Formula & Symmetry & Case & Theory & Remark & ε(0/-) − E_v [eV] \\
\hline
GeMgO3 & C2/c & Co atom occupying a Mg lattice site & ML-r2SCAN with HSE06 band edges & further charges may be stable & 4.88 \\
As4H8N2O28P5Sc3 & P2_1/c & antisite As on the H sublattice & ML-r2SCAN with HSE06 band edges & further charges may be stable & 4.46 \\
AgFeO4Zn2 & I-42m & antisite Ag on the Zn sublattice & ML-r2SCAN with HSE06 band edges & further charges may be stable & 1.27 \\
BaGe4Rh2S6 & Pbca & C atom occupying a S lattice site & ML-r2SCAN with HSE06 band edges & further charges may be stable & 0.48 \\
Ca2HfO4 & Pbam & Ni atom occupying a Hf lattice site & ML-DD-RSH-CAM & further charges may be stable & 2.12 \\
Be2GaO6Ta & I4/m & W atom occupying a Ta lattice site & ML-DFT-HSE06 & further charges may be stable & 4.37 \\
Al32NiSb32 & P-43m & Ni monovacancy & ML-DFT-HSE06 & further charges may be stable & 0.52 \\
AsSbSr3 & P6_3/mmc & interstitial As & ML-r2SCAN+rVV10 with HSE06 band edges & further charges may be stable & 0.53 \\
As2GaK3 & C2/c & Fe atom occupying a K lattice site & ML-DFT-HSE06 & further charges may be stable & 1.29 \\
C14H8Cu2Zr6O & C2/c & C monovacancy & ML-DFT-HSE06 & further charges may be stable & 1.14 \\
BaGe(TeO4)2 & C2/m & N on O's site & ML-r2SCAN with HSE06 band edges & further charges may be stable & 1.81 \\
B2O14P2SiSn2 & P-1 & Sn monovacancy & ML-DFT-HSE06 & further charges may be stable & 1.89 \\